# Surrogate-model predictions for possibly hypothetical materials (not simulated directly)

[an ML model of a dielectric-dependent hybrid + spin-orbit coupling] β-(AlxGa1−x)2O3 (x = 0.375)/β-Al0.25In0.5Ga1.25O3 heterojunction, (010) orientation, at the in-plane lattice constant of β-Al0.25In0.25Ga1.5O3 (remark: this method failed a lab check): valence band offset Ev(β-Al0.75Ga1.25O3) − Ev(β-Al0.25In0.5Ga1.25O3) = -0.09 eV
[ML-r2SCAN+rVV10] a-Al30.5Sr6.2B4.5O58.8 (remark: a learned potential made the glass): density ρ = 3.20 g/cm3
[ML-r2SCAN+rVV10] a-Pb36.3Hf4.9Ta3.6O55.2 (remark: a learned potential made the glass): formation energy = -1.81 eV/atom
[ML-r2SCAN+D3] amorphous silicon-antimony-tellurium-selenium (27 at.% Si, 12 at.% Sb, 37 at.% Te and 24 at.% Se) (remark: a learned potential made the glass): formation energy = -0.13 eV/atom